Output of a DFT surrogate for known or invented materials (not simulated directly):

B4 Ca3 Ga2 Se18 Si3 in #62; ML-DFT (r2SCAN); maximum phonon frequency 658 1/cm
Mg3GeMoO8 in C2/c; ML-DFT (r2SCAN); maximum phonon frequency 858 1/cm